Estimated by a model fitted to DFT

formula	space group	system	method	remark	result
low quartz (SiO$_{2}$)	-	germanium–carbon defect pair (Ge$_\text{Si}$–C$_\text{i}$)	surrogate HSE	-	binding energy of the complex (Ge$_\text{Si}$[0] + C$_\text{i}$[0] -> (Ge$_\text{Si}$–C$_\text{i}$)[0], > 0 is attractive) 0.55 eV
monoclinic Ga$_{2}$O$_{3}$	-	tungsten–oxygen defect pair (W$_\text{Ga}$–O$_\text{i}$)	ML-HSE	shallow levels aren't counted	charge-state transition level (-/0) under the CBM 0.81 eV
monoclinic InGaZnO$_{4}$	P2/m	tantalum–oxygen defect pair (Ta$_\text{Zn}$–O$_\text{i}$), ordered alloy	estimated HSE	shallow levels aren't counted	charge-state transition level (0/+) referenced to the VBM 2.95 eV
rutile TiO$_{2}$	-	vacancy–vacancy defect pair (v$_\text{Ti}$–v$_\text{Ti}$)	ML-predicted HSE	-	binding energy of the complex (neutral pair from neutral constituents, > 0 is attractive) 0.62 eV
bixbyite In$_{2}$O$_{3}$	-	zirconium–chromium defect pair (Zr$_\text{In}$–Cr$_\text{i}$)	ML-HSE	-	binding energy of the complex (Zr$_\text{In}$[+] + Cr$_\text{i}$[+] -> (Zr$_\text{In}$–Cr$_\text{i}$)[2+], > 0 is attractive) -0.35 eV
bixbyite Sc$_{2}$O$_{3}$	-	magnesium–sulfur defect pair (Mg$_\text{Sc}$–S$_\text{O}$)	ML-estimated HSE	-	binding energy of the complex (E$_{F}$ = E$_{v}$ + E$_{g}$/2, > 0 is attractive) 0.51 eV
zinc-blende GaAs	F-43m	lutetium–silicon defect pair (Lu$_\text{Ga}$–Si$_\text{As}$)	ML-predicted HSE	shallow levels aren't counted	charge-state transition level (-/0) referenced to the VBM 0.21 eV
θ-Al$_{2}$O$_{3}$	-	interstitial chromium (Cr$_\text{i}$) diffusion, q = +2	ML-predicted HSE	-	migration barrier 0.83 eV
zinc-blende ZnTe	-	interstitial phosphorus (P$_\text{i}$) diffusion, q = +3	ML-r²SCAN	-	migration barrier 0.96 eV
diamond (C)	-	aluminum–cobalt defect pair (Al$_\text{C}$–Co$_\text{i}$)	estimated HSE	-	binding energy of the complex (n-type limit, E$_{F}$ = E$_{c}$, > 0 is attractive) 0.23 eV
wurtzite BeO	P63mc	Ag on Be's site next to Ag on Be's site	surrogate HSE	shallow levels aren't counted	charge-state transition level (+/2+) referenced to the VBM 0.3 eV
ceria (CeO$_{2}$)	-	carbon–tin defect pair (C$_\text{O}$–Sn$_\text{Ce}$)	estimated HSE	-	binding energy of the complex (C$_\text{O}$[-] + Sn$_\text{Ce}$[0] -> (C$_\text{O}$–Sn$_\text{Ce}$)[-], > 0 is attractive) 1.06 eV
α-quartz GeO$_{2}$	P3$_{1}$21	lanthanum–vacancy defect pair (La$_\text{Ge}$–v$_\text{Ge}$)	surrogate HSE	-	binding energy of the complex (La$_\text{Ge}$[0] + v$_\text{Ge}$[0] -> (La$_\text{Ge}$–v$_\text{Ge}$)[0], > 0 is attractive) 3.35 eV
hexagonal La$_{2}$O$_{3}$	P-3m1	fluorine–chromium defect pair (F$_\text{O}$–Cr$_\text{i}$)	surrogate HSE	-	binding energy of the complex (neutral pair from neutral constituents, > 0 is attractive) 0.65 eV
c-Si	-	beryllium–palladium defect pair (Be$_\text{Si}$–Pd$_\text{Si}$)	surrogate HSE	-	binding energy of the complex (Be$_\text{Si}$[2-] + Pd$_\text{Si}$[0] -> (Be$_\text{Si}$–Pd$_\text{Si}$)[2-], > 0 is attractive) 0.5 eV
cubic BAs	F-43m	gallium–vacancy defect pair (Ga$_\text{B}$–v$_\text{As}$)	estimated HSE	-	binding energy of the complex (Ga$_\text{B}$[0] + v$_\text{As}$[0] -> (Ga$_\text{B}$–v$_\text{As}$)[0], > 0 is attractive) 1.65 eV